Surrogate-model predictions

Pm-3m FeCo(110)/Fm-3m Ir2P(110) interface by estimated r2SCAN+rVV10 => W_sep 4.52 J m⁻²
Sb(0001) on top of wolframite-type MgWO4(010) by estimated r2SCAN+rVV10 (remark: this method failed a lab check: a work of adhesion's change between two substrates) => W_sep 0.31 J m⁻²
Fm-3m TiN(100)/I41/amd CaCrO4(101) interface by estimated r2SCAN+rVV10 (remark: this method failed a lab check: work of separation) => W_sep 1.59 J m⁻²
Pnma BaBr2(100)/P21/c TaON(100) interface by estimated r2SCAN+rVV10 => W_sep 0.95 J m⁻²